Estimates from a network trained on simulations for real and hypothetical materials:

Within ML-r2SCAN+rVV10 with HSE06 band edges, the Al(001)–zabuyelite-structured Li<sub>2</sub>CO<sub>3</sub>(001) interface is found to have an electron barrier of 3.3 eV.